ML-HSE predicts that F vacancy in SrCaAgF5 [P21/c] (remark: further charges may be stable) has a trap level Et − Ev (+1/0) of 3.57 eV.
ML-r²SCAN predicts that amorphous molybdenum-tungsten alloy (54 at.% Mo and 46 at.% W) (remark: a learned potential made the glass; the modulus is about 15% above a fully relaxed glass's) has a Young modulus of 197 GPa.
ML-r²SCAN predicts that ZnSc3Ga5TiO15 [C2/m] has an optical dielectric constant of 4.08.
ML-r²SCAN+rVV10 with HSE06 band edges gives a film of cubic TmMg (110) on zircon-type YVO4 (100) (remark: this method failed a lab check; 4f levels left out) a Schottky barrier Φn of 0.32 eV.
ML-r²SCAN predicts that amorphous tin-barium-antimony (46 at.% Sn, 11 at.% Ba and 43 at.% Sb) (remark: a learned potential made the glass) has an ε(0) of 30.9.
ML-r²SCAN+rVV10 gives AgCd2AlTe4 [I-42m] a mh* of 0.65 m_0.
ML-r²SCAN+rVV10 gives ordered Mg0.5Zn0.5Sb2 [F222] (temperature: 300) an isotopically pure average lattice thermal conductivity at room temperature (r2SCAN, BTE) of 3.3 W/(m·K).
ML-r²SCAN+rVV10 predicts that single-layer SnO on a ZrN (100) electrode has an unrelaxed interfacial cleavage energy of 0.93 J/m².
ML-r²SCAN+rVV10 predicts that CaFe4(VO4)2(SO4)4 [P1] has a modulus of rigidity (G) of 35.6 GPa.
ML-r²SCAN predicts that a single manganese impurity atom in Ag has a ΔH_sol (elemental solute reference) of 0.21 eV.
ML-r²SCAN+rVV10 with HSE06 band edges gives a film of cubic ZrRh3 (110) on monoclinic Ga2O3 (100) (remark: this method failed a lab check) a Schottky barrier Φn of 0.28 eV.
ML-r²SCAN+U+rVV10 predicts that Co2GaO6 [P-1] has a mh* of 3.8 m_0.
ML-G0W0 with spin-orbit coupling predicts that MgZrAs2Se6 [P21] has a predicted energy gap of 1.64 eV.
ML-r²SCAN+rVV10 gives tetragonal MgF2 (110) on tetragonal InGaAs2 (112) [zincblende (110)] (remark: this method failed a lab check) a work of interfacial separation of 0.40 J/m².
ML-r²SCAN gives ZrSnGe (001) [P4/mmm] a surface energy per unit area of 0.77 J/m².
ML-r²SCAN+rVV10 gives a-Sb7Se3 (remark: a learned potential made the glass) a Young modulus of 26.5 GPa.